Crystal, Symmetry, System, Functional, Remark, ε(0/−1) − E_v [eV]
MgZn2Ag3Bi3Te9, R3, C at the Bi position, ML-hybrid DFT (HSE06), further charges may be stable, 0.03
MgAlAgTe3, Cmcm, N at the Te position, ML-hybrid DFT (HSE06), further charges may be stable, 0.02
ordered W0.5Mo0.5Se2, P-6m2, Se-site vacancy, ML-r²SCAN+rVV10 with HSE06 band edges, further charges may be stable, 0.89
Ti2SiPN3, P21, N antisite on the Si site, ML-DD-RSH-CAM, further charges may be stable, 0.75
ordered BeSn0.5Si0.5As2, I-4, Ti at the Si position, ML-r²SCAN with HSE06 band edges, further charges may be stable, 0.91
Y4Si2O7S3, I41/amd, N at the S position, ML-hybrid DFT (HSE06), further charges may be stable, 0.86
RbErO2, R-3m, C at the O position, ML-hybrid DFT (HSE06), further charges may be stable; 4f levels left out, 3.51
SrSc2O4, Pnma, N on O's site, ML-r²SCAN with HSE06 band edges, further charges may be stable, 1.93
ThNI, P4/nmm, Pd on Th's site, ML-r²SCAN+rVV10 with HSE06 band edges, further charges may be stable, 1.04
Cu2SiS3, Cc, N on S's site, ML-hybrid DFT (HSE06), further charges may be stable, 0.19
SrBe2N2, I4/mcm, C at the N position, ML-r²SCAN with HSE06 band edges, further charges may be stable, 1.89
Zn3BN3, R3m, N vacancy, ML-DD-RSH-CAM, further charges may be stable, 2.53